crystal, space group, system, theory, remark, result
"KSb0.5Nb0.5O3/SrHf0.25Zr0.75O3 heterojunction, coherently strained to (001)-oriented BaHf0.25Ti0.75O3", -, -, an ML model of a dielectric-dependent hybrid with spin–orbit coupling, this method failed a lab check, electron barrier from the first layer into the second 1.71 eV
B-terminated W2B(001)–Pd(111) interface, -, -, ML-r²SCAN+rVV10, this method failed a lab check, work of separation 4.30 J/m²
orthorhombic Y2Ru3Ga5, Ibam, -, ML-r²SCAN, -, formation energy -0.59 eV per atom
monoclinic ordered Ag2MgGa0.875Al0.125F7, C2/m, -, ML-r²SCAN, -, formation energy -2.59 eV per atom
R-3c LaAlO3(10-14) on Fddd Sc2Se3(001), -, -, ML-r²SCAN+rVV10, this method failed a lab check, work of separation 1.56 J/m²
orthorhombic LaTaO4 (lanthanum tantalate), Pbcn, Ta-on-La antisite defect, ML-r²SCAN with HSE06 band edges, further charges may be stable, transition level above valence band (0/-1) 4.96 eV
trigonal Ac2O2Te, P-3m1, -, ML-r²SCAN, -, predicted band gap 2.02 eV
LaRuGe, P21/c, (12-2) surface, ML-r²SCAN, -, work function 3.31 eV
GaSb/In0.5625Ga0.4375As0.5Sb0.5 on GaSb(001), -, -, ML-HSE06 with spin–orbit coupling, this method failed a lab check, electron barrier from the first layer into the second -0.53 eV
triclinic Ti2H28C14SN2O5, P1, -, ML-r²SCAN+rVV10, -, hole mass 10.2 m_e
V7Ge, I4/mmm, -, ML-r²SCAN, -, mean linear thermal expansion at 300 K 8.3 ppm/K
YOF, P4/nmm, -, ML-r²SCAN, without LO-TO splitting, highest zone-center phonon 546 cm⁻¹
orthorhombic La15ReO16Se4Br8, Pmm2, -, ML-r²SCAN, -, shear modulus 27.7 GPa
trigonal Ba3(AsO4)2 (barium orthoarsenate), P-3m1, -, ML-r²SCAN, without LO-TO splitting, highest zone-center phonon 863 cm⁻¹
tetragonal Ag2YAlTe4, I-4, at 300 kelvin, ML-r²SCAN+rVV10, -, isotopically pure lattice thermal conductivity 0.48 W/(m K)
cubic ThMn2SiPd5, P-43n, (110) surface plane, ML-r²SCAN, -, surface energy 1.43 J/m²
In0.0625Ga0.9375As/Zn0.375Cd0.625S on GaAs(001), -, -, ML-HSE06 with spin–orbit coupling, this method failed a lab check, electron barrier from the first layer into the second -0.24 eV
amorphous Al59La35Ga6 oxynitride with 22% N, -, -, ML-r²SCAN, a learned potential made the glass, predicted gap with tail states 3.01 eV
amorphous SiO2/HfO2 gate stack with SnO_x dipole layer, -, -, ML-r²SCAN, a learned potential made the glass; this method failed a lab check; the HfO2 is largely crystalline, threshold shift -0.016 V
Co3BeSi4, R-3m, -, ML-r²SCAN, -, predicted band gap 0.00 eV
CsNaCaSiTe4, P21212, -, ML-HSE06, -, formation energy -0.99 eV per atom
trigonal ordered Ta4PC2Se0.5S0.5, P3m1, -, ML-r²SCAN, -, shear modulus 97 GPa
Im-3m K(110) on Fm-3m KBr(100), -, -, ML-r²SCAN+rVV10 with HSE06 band edges, this method failed a lab check, electron barrier 0.50 eV
"GaAs/GaP heterojunction, coherently strained to (001)-oriented Al0.375Ga0.625As", -, -, ML-HSE06 with spin–orbit coupling, this method failed a lab check, hole barrier from the first layer into the second 0.27 eV